Estimates, from a fitted model

Columns: ML-estimated volume per atom [Å³ per atom]; ML-estimated linear thermal expansion coefficient [10⁻⁶/K]; ML-estimated thermal conductivity [W/(m K)]; ML-estimated melting point T_m [K]; ML-estimated formation enthalpy per atom [eV per atom]
AlSiBi: 26.7, 5.5, 12, 921, -0.05
CaEr2O4: 13.68, 10.9, 2.3, 2395, -3.73
Al4V (I4/m, No. 87): 15.32, 13.6, 10, 1439, -0.20
CoTePdO6: 10.72, 6.7, 9, 1312, -1.01
BGe0.08Pb7H3O16C2.92: 14.04, 21.4, 0.9, 951, -1.41
Ca4Si6Pb6I2O21: 15.75, 12.2, 1.4, 1494, -2.52
SrH10N2Cl4O: 12.73, 29.7, 1.0, 561, -1.04
RbAg3O2: 21.2, 24.5, 0.9, 890, -0.52
Cs3Li6SnSb3S14: 25.7, 20.7, 0.9, 933, -0.99
FeCoGeMo: 12.59, 11.6, 8, 1510, -0.16
NaFeGeO4: 12.93, 10.5, 4.2, 1305, -1.91
PH2ClF2: 15.19, 37.3, 1.3, 222, -1.23
Zr3Pt4Sn6: 21.0, 9.5, 4.0, 1667, -0.89
NdAsIr: 20.6, 9.6, 5.3, 1999, -1.06
In2O2V3: 13.77, 13.1, 3.7, 1558, -1.26
NaSrAsO4: 14.13, 15.6, 2.5, 1535, -2.40
ScTeAs: 22.3, 14.1, 2.6, 1583, -1.11
Sc5Pb2.91Sn0.09: 23.8, 14.1, 1.9, 1862, -0.64
Sb5Mo18O28: 12.95, 8.3, 7.5, 1560, -1.71
Cs13Nb2Ga6As10: 35.4, 25.5, 0.65, 983, -0.57
K2MnN4O12: 13.56, 28.1, 1.5, 620, -0.90
BaMgV2O7: 13.94, 9.1, 2.0, 1279, -2.82
SrH6O3Br3 (P2_1/c, No. 14): 15.25, 29.7, 1.0, 520, -1.34
MnAs3CN3O6F12: 15.19, 21.6, 1.3, 458, -1.64
Cs3Cl3O4: 27.0, 43.7, 0.66, 535, -1.30
P63/m P3S4: 23.8, 25.0, 2.8, 573, -0.26
SrGdP3O10: 12.77, 9.7, 2.5, 1439, -3.07
LiB6S4Br6O8: 19.71, 24.4, 2.3, 543, -1.46
GdSiPt (Pnma, No. 62): 18.81, 11.2, 12, 2030, -1.18
NaPrS2: 24.4, 17.6, 2.5, 1759, -2.05
BaV2O2F8: 13.94, 18.4, 1.1, 681, -3.11
Ni2.8Cu0.2Sn: 13.01, 13.5, 43, 1396, -0.24